Throughout this document, values are a machine-learned model's estimates of what the named functional would produce, not calculations or measurements. Some random noise has been added.

Modelling the nearest-neighbour pair of P at a site normally held by Si and Fe occupying one Ge site in SiGe (F-43m) with ML-predicted HSE06, one finds that the neutral binding energy (referenced to the two isolated neutral defects, positive if pairing is favoured) is 2.1 eV.
In the case of a single W interstitial attached to the Sb4V complex in Ge (Fd-3m), the interstitial binding energy (relative to the existing neutral cluster and a distant neutral interstitial, positive if bound) from ML-predicted HSE06 is about 1.2 eV.
System: a monovacancy with two Si and two Se substituted in its first shell in Ge; functional: ML-predicted HSE06; total complex binding energy (summed formation energies of the neutral constituents minus that of the neutral cluster): 4.0 eV.
The ML-predicted HSE06 data give the neutral-pair binding energy for C occupying one Ge site directly beside Al substituting for Ge in Ge as about 0.8 eV.
The complex binding energy (sum of the two neutral formation energies minus that of the neutral pair) obtained with ML-predicted HSE06 for Ni substituting for Si paired with the B_Si substitutional defect at nearest-neighbour distance in SiGe (F-43m) is 0.1 eV.
[ML-predicted HSE06] The binding energy (cost of moving the two defects far apart, all species neutral) for substitutional In on the Ge site next to the Pd_Si substitutional defect in SiGe is about 0.8 eV.
